Rough figures, taken from calculations and perturbed at random

Si on B's site next to interstitial H in BN (F-43m) was studied in approximate HSE, where its (2+/0) transition level above the valence band equals 2.45 eV.
Within approximate HSE, a complex of La on the Hf site and N on the O site in hafnon (hafnium silicate) is found to have a (-/2-) double acceptor level above the valence band of 3.24 eV.
A complex of Ge on the Si site and O on the N site in beta-silicon nitride was studied in approximate HSE (remark: the host may rearrange around O_N(0)), where its binding energy for neutral pair from neutral constituents (energy released on pairing) equals 0.48 eV.
Within approximate r²SCAN, Co migration by the interstitial mechanism in C (Fd-3m) (diamond-cubic, charge 0, unpaired electrons: 1) is found to have a three-dimensional migration energy of 0.12 eV.
A complex of S on the N site and a N self-interstitial in wurtzite aluminum nitride (P6$_{3}$mc) was studied in approximate HSE, where its binding energy for S$_{\mathrm{N}}^{+}$ + N$_{\mathrm{i}}^{-}$ -> (S$_{\mathrm{N}}$-N$_{\mathrm{i}}$)$^{0}$ (energy released on pairing) equals 0.83 eV.
Within approximate HSE, a complex of Li on the Ga site and interstitial H in wurtzite gallium nitride is found to have a binding energy for neutral pair from neutral constituents (energy released on pairing) of 4.8 eV.
Within approximate HSE, a complex of Ga on the In site and a missing In atom in bixbyite indium oxide (Ia$\bar{3}$) is found to have a binding energy for Ga$_{\mathrm{In}}^{0}$ + v$_{\mathrm{In}}^{0}$ -> (Ga$_{\mathrm{In}}$-v$_{\mathrm{In}}$)$^{0}$ (energy released on pairing) of 0.63 eV.
Interstitial H (H$_{\mathrm{i}}$) diffusion in ordered crystalline IGZO (P2/m) (+1 charge state) was studied in approximate r²SCAN, where its migration energy barrier along the [0 1 0] direction equals 0.28 eV.
An oxygen divacancy in wurtzite beryllium oxide was studied in approximate HSE, where its binding energy for v$_{\mathrm{O}}^{2-}$ + v$_{\mathrm{O}}^{0}$ -> (v$_{\mathrm{O}}$-v$_{\mathrm{O}}$)$^{2-}$ (energy released on pairing) equals 0.94 eV.
Within approximate HSE, a complex of Ta on the Hf site and Y on the Hf site in HfZrO$_{4}$ (HZO) (Pc) (compositionally ordered alloy) (remark: some electrons of Ta_Hf–Y_Hf(-4) may be the host's own; some electrons of Ta_Hf(-3) may be the host's own) is found to have a binding energy for Ta$_{\mathrm{Hf}}^{3-}$ + Y$_{\mathrm{Hf}}^{-}$ -> (Ta$_{\mathrm{Hf}}$-Y$_{\mathrm{Hf}}$)$^{4-}$ (energy released on pairing) of 0.13 eV.
Within approximate r²SCAN, H migration by the interstitial mechanism in TiO2 (I41/amd) (anatase, charge +1) is found to have a ΔE$_{m}$ for migration in the (0 0 1) plane of 0.12 eV.
An oxygen divacancy in monoclinic zirconia was studied in approximate HSE, where its (2+/+) double donor level above the valence band equals 4.31 eV.
A complex of Mg on the Hf site and interstitial Cu in monoclinic hafnium oxide (P2$_{1}$/c) was studied in approximate HSE, where its (0/-) acceptor level above the valence band equals 3.47 eV.
Within approximate HSE, interstitial B (B$_{\mathrm{i}}$) diffusion in zinc blende ZnS (F$\bar{4}$3m) (+3 charge state) is found to have a three-dimensional migration energy of 1.34 eV.
Within approximate HSE, a complex of C on the S site and Cl on the S site in 2H-molybdenum disulfide (P6$_{3}$/mmc) is found to have a (0/-) acceptor level below the conduction band of 0.85 eV.
F on O's site next to interstitial H in ZrSiO4 (I41/amd) was studied in approximate HSE, where its binding energy for neutral pair from neutral constituents (energy released on pairing) equals 3.52 eV.
A complex of B on the C site and a missing Si atom in 4H-silicon carbide (P6$_{3}$mc) was studied in approximate HSE (remark: B_C–v_Si can rearrange into a lower defect; v_Si can rearrange into a lower defect), where its binding energy for E$_{F}$ at the VBM (energy released on pairing) equals 2.86 eV.
Within approximate HSE, interstitial K (K$_{\mathrm{i}}$) diffusion in α-quartz silica (P3$_{2}$21) (+1 charge state) is found to have a migration energy barrier along the [0 0 1] direction of 0.51 eV.
Within approximate HSE, interstitial vanadium diffusion in zinc blende indium phosphide (F$\bar{4}$3m) (+3 charge state, unpaired electrons: 2) (remark: The program warned of excitonic_instability at the lowest form or on the highest hop, so an electronic state may not be the lowest) is found to have a three-dimensional migration energy of 1.15 eV.
A complex of Ge on the La site and Hf on the La site in hexagonal lanthanum oxide (P$\bar{3}$m1) was studied in approximate HSE (remark: the host may rearrange around Ge_La–Hf_La(0); the host may rearrange around Ge_La–Hf_La(-2)), where its (0/2-) transition level above the valence band equals 4.78 eV.
Al on Ge's site next to Al on Ge's site in α-quartz GeO2 (P3121) was studied in approximate HSE, where its binding energy for E$_{F}$ at midgap (energy released on pairing) equals -0.63 eV.
Migration of the Ti$_{\mathrm{Mo}}$–v$_{\mathrm{Mo}}$ pair in bcc molybdenum (Im$\bar{3}$m) was studied in approximate r²SCAN, where its three-dimensional migration energy equals 1.53 eV.
Within approximate HSE, a complex of a Ga-on-Sb antisite and Zn on the Ga site in zinc blende gallium antimonide (F$\bar{4}$3m) is found to have a (-/2-) double acceptor level above the valence band of 0.5 eV.
A complex of C on the Al site and Si on the Al site in corundum (alumina) was studied in approximate HSE, where its binding energy for C$_{\mathrm{Al}}^{0}$ + Si$_{\mathrm{Al}}^{+}$ -> (C$_{\mathrm{Al}}$-Si$_{\mathrm{Al}}$)$^{+}$ (energy released on pairing) equals 0.67 eV.